# Neural-network predictions for materials that may not exist (not calculations)

At the ML-r2SCAN+rVV10 with HSE06 band edges level, Fd-3m ZnCr2O4(110) on Fm-3m SrSe(100) shows a valence-band offset (ZnCr2O4 minus SrSe) of -1.3 eV.
According to ML-r2SCAN+rVV10 with HSE06 band edges, monolayer Bi2Se3 on Zn(10-10) (remark: this method failed a lab check) has a Schottky barrier height for electrons of -0.8 eV.
According to ML-r2SCAN+rVV10, MoO2(100) covered by Ni(001) (remark: this method failed a lab check) has an ideal work of separation (W_sep) of 2.3 J m⁻².
According to ML-DFT-r2SCAN, 56.1Al2O3–19.3P2O5–24.6SiO2 glass (mol%) (remark: a learned potential made the glass) has an ε(0) of 6.1.